Estimates, from a fitted model

ML-estimated thermal conductivity k [W/(m K)]:
NaY$_{0.49}$Lu$_{0.51}$F$_4$ is 3.42
Zn0.84Be0.04Mg0.12Se0.94S0.06 is 3.33
Mg$_2$SrAs$_2$ is 5.8
NaSbHg$_2$ is 7.2
Sr(HO)2 is 8.1
Mg2YSb2 is 3.83
NiO$_2$ is 61
Sc$_5$PSe$_5$ is 14.1